Fm-3m LaS(100) deposited on P4_2/mnm SnO2(100) / ML-r2SCAN+rVV10 (remark: this method failed a lab check) / work of separation: 2.30 J/m²
F-43m AlP(110) deposited on Fm-3m ZrO2(111) / ML-r2SCAN+rVV10 (remark: this method failed a lab check) / work of separation: 1.13 J/m²